Values estimated by a neural network for known or invented materials (not simulated directly)

Compound & Symmetry & System & Theory & Remark & Result \\
\hline
P21/c La2SiO5(010) on P63/mmc BaNiO3(10-10) & - & - & ML-r2SCAN+rVV10 & this method failed a lab check & work of separation 0.83 J/m² \\
CdCl$_{2}$(0001)/CoPt(101) & - & - & ML-r2SCAN+rVV10 & this method failed a lab check & work of separation 0.47 J/m² \\
Ta$_{4}$Mo$_{2}$Fe$_{7}$ & R$\bar{3}$m, No. 166 & V$_\text{Ta}$ migration, path: the easiest & ML-r2SCAN on a learned potential's paths & - & migration barrier 1.70 eV \\
Rh$_{6}$ZnAl$_{5}$ & C2/m, No. 12 & - & ML-r²SCAN & - & predicted band gap 0.00 eV \\
Hf$_{5}$Cu$_{4}$O & R$\bar{3}$m, No. 166 & - & ML-r²SCAN & - & bulk modulus 149 GPa \\
Na$_{4}$AgAu & I422, No. 97 & - & ML-r²SCAN & - & resistivity at 300 K 13.0 μΩ cm \\
amorphous Lu$_{2}$Mg$_{2}$O$_{5}$ gate dielectric on Si & - & - & ML-r2SCAN with hybrid band edges & a learned potential made the glass; this method failed a lab check & electron barrier 1.61 eV \\
WSe$_{2}$(0001)/RbTbSe$_{2}$(10$\bar{1}$4), fit 2 & - & - & ML-r2SCAN+rVV10 with HSE06 band edges & 4f levels left out & valence offset (film less substrate) -0.08 eV \\
CsAlP$_{2}$Se$_{7}$ & C2, No. 5 & - & ML-r²SCAN & - & electronic permittivity by r2SCAN 5.40 \\
CaZrZn$_{2}$ & P4/mmm, No. 123 & - & ML-r²SCAN & - & predicted band gap 0.00 eV \\
BaNiZn2 & Cmcm & - & ML-r²SCAN & - & shear modulus 20.1 GPa \\
AcLaO$_{2}$Te(116) slab & I4mm, No. 107 & - & ML-r2SCAN+rVV10 & - & surface energy 0.93 J/m² \\
La$_{8}$HfTa$_{7}$O$_{31}$N($\bar{1}$31) slab & P1, No. 1 & - & ML-r²SCAN & - & surface energy 1.11 J/m² \\
Pca21 ZrO2(100) on Pm-3m LaAlO3(110) & - & - & ML-r2SCAN+rVV10 with HSE06 band edges & - & valence offset (film less substrate) -0.30 eV \\
LaY3Te6Mo2S24 & C2/m & - & ML-HSE & - & predicted band gap 1.75 eV \\
amorphous titanium zirconium tantalum oxide (Ti$_{0.65}$Zr$_{0.24}$Ta$_{0.11}$O$_{2.055}$) & - & - & ML-r2SCAN+rVV10 & a learned potential made the glass & formation energy -3.36 eV/atom \\
La5Si3 on 3C-SiC(001) & - & - & ML-r²SCAN & - & interface energy 1.53 J/m² \\
CuGaGeTe4 & I-4 & - & ML-r²SCAN & - & static permittivity 15.4 \\
Mg$_{9}$ZrIn$_{2}$SbAs$_{2}$ & P4/mmm, No. 123 & - & ML-r²SCAN & - & plasma frequency 3.22 eV \\
Mo(110)/ML WS$_{2}$ & - & - & ML-r2SCAN+rVV10 & - & unrelaxed work of separation 1.61 J/m² \\
Na$_{2}$TaNbO$_{4}$ & Pm, No. 6 & - & ML-r²SCAN & - & mean lattice thermal conductivity with one isotope of each element at 300 K by the Boltzmann equation in r2SCAN 16.1 W/(m K) \\
AgAlSiTe$_{4}$ & I$\bar{4}$, No. 82 & - & ML-r2SCAN+rVV10 & without LO-TO splitting & top optical phonon 373 cm⁻¹ \\
AgScHgSnTe$_{4}$(105) slab & I$\bar{4}$, No. 82 & - & ML-r2SCAN+rVV10 & - & surface energy 0.33 J/m² \\
Tl$_{3}$Cr$_{12}$HO$_{20}$ & P3m1, No. 156 & - & ML-HSE & - & predicted band gap 2.72 eV \\